# Surrogate-model predictions for materials that may not exist (not first-principles results)

When the interface of SrTi0.5Zr0.5O3 with LaScO3 grown on Ba0.5Sr0.5Zr0.25Hf0.75O3(001) is calculated with an ML model of a dielectric-dependent hybrid with spin–orbit coupling (remark: this method failed a lab check), the valence band offset (SrZr0.5Ti0.5O3 relative to LaScO3) is -0.04 eV.

We ran an ML model of a dielectric-dependent hybrid with spin–orbit coupling on the interface of Sr0.5Pb0.5Ti0.75Ge0.25O3 with LaScO3 grown on LaInO3(001) (remark: this method failed a lab check) and found that its valence band offset (Sr0.5Pb0.5Ti0.75Ge0.25O3 relative to LaScO3) is 0.81 eV.